Surrogate-model predictions

Ag on Si's site next to B on Si's site in silicon was studied in ML-HSE06, where its binding energy of the complex formed via Ag_Si(+1) + B_Si(-1) + h⁺ → Ag_Si–B_Si(+1) equals 0.73 eV. The S-on-O substitution immediately neighbouring Sn occupying one Zn site in wurtzite ZnO was studied in ML-predicted HSE06, where its binding energy at E_F = the conduction band's bottom equals -0.01 eV. The Zr_Ga substitutional defect next to one F atom in an interstitial position in hexagonal GaN was studied in ML-estimated HSE06, where its binding energy (Fermi level at the conduction band's bottom) equals 1.04 eV. A Li_Ga substitution next to interstitial Na in β-Ga2O3 was studied in ML-HSE06, where its binding energy (positive if they attract) (Li_Ga(-2) + Na_i(+1) → Li_Ga–Na_i(-1)) equals 1.63 eV. A vacant O site paired with an extra, interstitial Fe atom in hexagonal La2O3 was studied in ML-predicted HSE06, where its binding energy (attraction positive) for v_O(+2) + Fe_i(+3) → v_O–Fe_i(+5) equals -0.57 eV. Within ML-predicted HSE06, a single Ta atom replacing Al with a vacancy left by a missing Al atom as its nearest neighbour in α-Al2O3 is found to have a fixed-charge binding energy for Ta_Al(+2) + v_Al(-1) → Ta_Al–v_Al(+1) of 1.95 eV. Within ML-estimated HSE06, the nearest-neighbour configuration of Y substituting for Hf and one N atom in an interstitial position in monoclinic HfO2 (P21/c) is found to have a binding energy for Y_Hf(-1) + N_i(-3) → Y_Hf–N_i(-4) of -0.35 eV. La on Al's site next to Sr on Al's site in wurtzite AlN was studied in ML-HSE06, where its binding energy at E_F = mid-gap equals 0.06 eV. The S_O substitutional defect directly beside the Ca_Zr substitutional defect in HfZrO4 (Pc) (an ordered alloy) was studied in surrogate HSE06, where its complex binding energy for total charge -2 equals 0.21 eV. Within ML-estimated HSE06, C on W's site next to interstitial K in bulk 2H-WSe2 is found to have an equilibrium binding energy at the valence band's top of 0.34 eV. Sr on Ti's site next to W on Ti's site in rutile TiO2 was studied in ML-estimated HSE06, where its binding energy for Sr_Ti(0) + W_Ti(+2) → Sr_Ti–W_Ti(+2) equals 0.18 eV. Within ML-estimated HSE06, C on the P site paired with a F atom occupying a P site in zinc-blende InP (F-43m) is found to have a neutral complex dissociation energy of 1.46 eV.